According to ML-HSE06 + spin-orbit coupling, the junction between In0.125Al0.8125Ga0.0625N and Ga0.25Al0.75N on GaN(0001) (remark: this method failed a lab check) has a VBO (In0.125Al0.8125Ga0.0625N relative to Al0.75Ga0.25N) of -0.01 eV.
At the ML-r2SCAN, quasi-harmonic to first order level, tetragonal Na3 Nb1 O4 (I-42m) shows a direction-averaged linear expansion coefficient αL(300 K) computed with the r2SCAN functional of 15.9 10⁻⁶/K.
At the ML-r2SCAN+rVV10 with HSE06 band edges level, ML PtS2 on a Ru(10-11) electrode (remark: this method failed a lab check) shows a ΦBn of 1.42 eV.
According to ML-DFT (r2SCAN), Mo2C deposited on InAlP2(110) has an interfacial energy per unit area (γ_int) of 1.52 J/m^2.
According to ML-DFT (r2SCAN), hexagonal As2 Cu2 Ir2 O4 Y1 (P-62m) has an incompressibility of 159 GPa.
According to an ML model of a learned potential, 35.1Ta2O5·43.2SrO·21.6SiO2 glass has a specific mass of 5.80 g cm⁻³.
At the ML model of a dielectric-dependent hybrid + spin-orbit coupling level, the junction between β-Ga0.75Al1.25O3 and β-Al1.25In0.25Ga0.5O3 on β-Al1.5In0.5O3(001) (remark: this method failed a lab check) shows a CBO (β-Al1.25In0.25Ga0.5O3 relative to β-Al1.25Ga0.75O3) of -0.45 eV.
At the ML-r2SCAN+rVV10 level, 74.6SrO·21.8WO3·3.6Ta2O5 glass (remark: a learned potential made the glass) shows a gravimetric density of 5.37 g cm⁻³.
At the ML-hybrid DFT (HSE06) level, a Va_{Ca} center in rhombohedral Ca2 La1 Nb1 O6 (R3) (remark: further charges may be stable) shows a charge-state transition level (+/0) referenced to the VBM of 1.26 eV.
At the ML-r2SCAN+rVV10 with HSE06 band edges level, the Sr(111)/scheelite-structured CaMoO4(112) interface shows a ΦBn of 0.37 eV.
At the ML-DFT (PBEsol) level, hexagonal N1 Y2 (P6_3/mmc) shows an estimated VBM–CBM gap of 0.00 eV.
At the ML-hybrid DFT (HSE06) level, a Va_{Te} center in orthorhombic Cs2 Te3 (Cmc2_1) (remark: further charges may be stable) shows a charge-state transition level (+/0) referenced to the VBM of 0.44 eV.
According to ML-r2SCAN with hybrid band edges, a GaN channel with an a-Si0.9Mg0.1Te1.9 dielectric (remark: a learned potential made the glass; this method failed a lab check) has a CBO (Si0.9Mg0.1Te1.9 relative to GaN) of 1.19 eV.
According to ML-r2SCAN+rVV10, triclinic C15H12CdN4O4 (P-1) has an effective mass (holes) of 9.6 mₑ.
At the ML-r2SCAN+rVV10 level, trigonal Au4 F25 Mg2 Sb3 (P3) shows an estimated VBM–CBM gap of 0.79 eV.
According to ML-r2SCAN and r2SCAN+rVV10, SnIrN8F5 (C222) has a static dielectric constant ε0 of 4.83.